Estimated by a model fitted to DFT

Formula & Functional & Remark & Work of separation W$_{sep}$ [J/m²] \\
\hline
R-3m Al4C3(0001) on Immm Sr2PdO3(101) & estimated r2SCAN+rVV10 & - & 0.91 \\
Cmcm YSi(001) on top of Pnma TcP$_3$(100) & estimated r2SCAN+rVV10 & this method failed a lab check: work of separation & 2.04 \\
Pm$\bar{3}$m NdHg(110) on top of Pnma FeB(001) & estimated r2SCAN+rVV10 & - & 2.65 \\
R32 Ni3Se2(10-11) on Fm-3m SnTe(100) & estimated r2SCAN+rVV10 & this method failed a lab check: work of separation & 0.57 \\
P-3m1 BaMg2Bi2(0001) on I4/mmm SnF4(001) & estimated r2SCAN+rVV10 & - & 0.82 \\
P6$_3$/mmc PtSn(10$\bar{1}$1) on top of P4/mmm Ba$_2$Nb$_5$O$_9$(001) & estimated r2SCAN+rVV10 & - & 1.52 \\
Pm$\bar{3}$n Nb$_3$Te(100) on top of P2$_1$/c Sr$_2$B$_2$O$_5$(001) & estimated r2SCAN+rVV10 & this method failed a lab check: work of separation & 1.43 \\
Fm$\bar{3}$m Pb(110) on top of P6$_3$22 BaAl$_2$O$_4$(0001) & estimated r2SCAN+rVV10 & this method failed a lab check: work of separation & 0.6 \\
Pm$\bar{3}$m Sc$_3$InN(100) on top of Pnma NiSi(001) & estimated r2SCAN+rVV10 & - & 2.91 \\
Pm$\bar{3}$m Ca$_3$PN(110) on top of C2/m Gd$_3$BiO$_3$(100) & estimated r2SCAN+rVV10 & - & 1.14 \\
P42/mnm MgF2(101) on R-3m AgScO2(0001) & estimated r2SCAN+rVV10 & - & 0.37 \\
I4/mmm Pt$_2$Si(101) on top of Cmcm LaRh(001) & estimated r2SCAN+rVV10 & - & 2.79 \\
P6$_3$mc GaN(11$\bar{2}$0) on top of Pm$\bar{3}$m PbTiO$_3$(110) & estimated r2SCAN+rVV10 & - & 1.59 \\
P63/mmc Nb2AlC(10-10) on Fm-3m SrSe(100) & estimated r2SCAN+rVV10 & this method failed a lab check: work of separation & 0.7 \\
C2/m Pt$_3$Si(11$\bar{1}$) on top of Fm$\bar{3}$m YP(100) & estimated r2SCAN+rVV10 & - & 2.17 \\
P4/mmm Ba$_2$Nb$_5$O$_9$(001) on top of P6$_3$/mmc Cd(0001) & estimated r2SCAN+rVV10 & - & 0.89 \\